ML-r2SCAN gives DyInSc (P-62m) a lowest free-carrier plasma energy of 1.54 eV.
ML-r2SCAN gives VIrAu3 (Cmcm) a lowest free-carrier plasma energy of 2.35 eV.
ML-r2SCAN gives SmFeSi (I4/m) a lowest free-carrier plasma energy of 1.35 eV.
ML-r2SCAN predicts that Pd3Cu4 (Immm) has a lowest free-carrier plasma energy of 5.45 eV.